Machine-learning estimates, not calculations

{"compound": "rutile O₂Sn", "system": "aluminum–scandium complex (AlSn–ScSn)", "method": "surrogate HSE06", "remark": "shallow levels aren't counted", "transition level below conduction band (0/-1) [eV]": 1.75}
{"compound": "GaInO₄Zn", "space_group": "P2/m", "system": "iron–hydrogen complex (Fe_Ga–Hᵢ), atomically ordered alloy", "method": "estimated HSE06", "remark": "shallow levels aren't counted", "transition level below conduction band (+2/+1) [eV]": 2.96}
{"compound": "corundum (Al₂O₃)", "system": "barium–scandium complex (BaAl–ScAl)", "method": "estimated HSE06", "remark": "shallow levels aren't counted", "transition level below conduction band (0/-1) [eV]": 6.43}
{"compound": "monoclinic HfO2", "space_group": "P21/c", "system": "Nb on Hf's site next to Ti on Hf's site", "method": "ML-predicted HSE06", "remark": "shallow levels aren't counted", "transition level below conduction band (-1/-2) [eV]": 0.92}
{"compound": "zircon (O₄SiZr)", "system": "rhenium–lithium complex (Re_Si–Liᵢ)", "method": "estimated HSE06", "remark": "shallow levels aren't counted", "transition level below conduction band (-1/-2) [eV]": 0.73}
{"compound": "C-type O₃Y₂", "system": "selenium–vacancy complex (SeO–VY)", "method": "estimated HSE06", "remark": "shallow levels aren't counted", "transition level below conduction band (+3/+2) [eV]": 4.52}
{"compound": "wurtzite AlN", "space_group": "P63mc", "system": "P on Al's site next to interstitial Ni", "method": "ML-predicted HSE06", "remark": "shallow levels aren't counted", "transition level below conduction band (0/-2) [eV]": 0.83}
{"compound": "rutile O₂Ti", "space_group": "P4₂/mnm", "system": "niobium–carbon complex (Nb_Ti–Cᵢ)", "method": "surrogate HSE06", "remark": "shallow levels aren't counted", "transition level below conduction band (+3/+2) [eV]": 1.05}
{"compound": "wurtzite GaN", "system": "sulfur–vacancy complex (SN–VGa)", "method": "surrogate HSE06", "remark": "shallow levels aren't counted", "transition level below conduction band (-1/-2) [eV]": 1.31}
{"compound": "2H-S₂W", "space_group": "P6₃/mmc", "system": "silicon–tantalum complex (SiW–TaW)", "method": "estimated HSE06", "remark": "shallow levels aren't counted", "transition level below conduction band (-1/-2) [eV]": 0.7}
{"compound": "4H-CSi", "system": "nitrogen–selenium complex (NC–SeSi)", "method": "estimated HSE06", "remark": "shallow levels aren't counted", "transition level below conduction band (+2/+1) [eV]": 2.23}
{"compound": "m-O₂Zr", "system": "carbon–fluorine complex (Cᵢ–Fᵢ)", "method": "ML-HSE06", "remark": "shallow levels aren't counted", "transition level below conduction band (+3/+1) [eV]": 2.25}
{"compound": "rutile GeO₂", "system": "gallium–oxygen complex (Ga_Ge–Oᵢ)", "method": "ML-HSE06", "remark": "shallow levels aren't counted", "transition level below conduction band (-1/-3) [eV]": 0.25}